Machine-learning estimates, not calculations

crystal & symmetry & system & functional & remark & result \\
\hline
SnO2 & P42/mnm & vacancy-mediated As_O (V_O partner) in the +1 charge state, rutile & ML-estimated r2SCAN & - & long-range migration barrier 2.57 eV \\
monoclinic HfO2 & P21/c & Fe_Hf-Cr_i complex & estimated HSE06 & - & binding energy (positive if they attract) (Fe_Hf(-1) + Cr_i(+2) → Fe_Hf–Cr_i(+1)) 1.57 eV \\
ZrO2 & P42/nmc & Ni interstitial carrying total charge +1, tetragonal & ML-HSE06 & - & energy barrier for diffusion (excluding formation) 1.71 eV \\
diamond & - & complex of zinc at a carbon site and a vacancy on the carbon site & ML-HSE06 & shallow levels aren't counted & -1/-2 level, VBM-referenced 2.97 eV \\
cubic In2O3 & - & nearest-neighbour configuration of W on the In sublattice and Ti occupying one In site & ML-predicted HSE06 & - & charge-neutral pair binding energy -0.51 eV \\
α-Al2O3 & - & Na on the Al sublattice paired with F at an interstitial site at nearest-neighbour distance & ML-HSE06 & shallow levels aren't counted & ε(0/-1) − E_V 1.25 eV \\
SiGe, ordered as zinc blende (the real alloy is random) & - & Sc occupying one Si site adjacent to one O atom in an interstitial position & ML-estimated HSE06 & - & binding energy with the Fermi level at the conduction band's bottom 0.35 eV \\
rutile GeO2 & P42/mnm & 1NN complex of S at a site normally held by O with an extra Fe atom between lattice sites & ML-HSE06 & - & pair binding energy (S_O(0) + Fe_i(+3) → S_O–Fe_i(+3)) 0.38 eV \\
silicon & - & B_Si substitution next to S on the Si site & ML-HSE06 & - & reaction energy gain for B_Si(-1) + S_Si(+2) → B_Si–S_Si(+1) 0.8 eV \\
wurtzite GaN & - & Ta on Ga's site next to a vacancy of Ga & estimated HSE06 & - & binding energy (positive if they attract) (Ta_Ga(+2) + v_Ga(0) → Ta_Ga–v_Ga(+2)) 0.8 eV \\
periclase (MgO) & - & F_O-V_Mg complex & surrogate HSE06 & - & complex binding energy for total charge 0 1.02 eV \\
AlN & P63mc & +3 state of Ta in interstitial configuration, wurtzite & estimated r2SCAN & - & migration enthalpy 1.85 eV \\